## crystalline MoAl gate on a-ZrO2
ML-r2SCAN results
remark: a learned potential made the glass; this method failed a lab check
effective work function of the metal on the dielectric: 3.8 eV

## La2Au2Cd (P4/mbm, #127)
ML-r2SCAN results
G: 20 GPa

## amorphous Hf58Si35Y7 oxide
ML-r2SCAN+rVV10 results
remark: a learned potential made the glass
formation energy per atom (E_form): -3.4 eV per atom

## La2BBiO6 (C2/m)
ML-r2SCAN results
ε∞: 4.6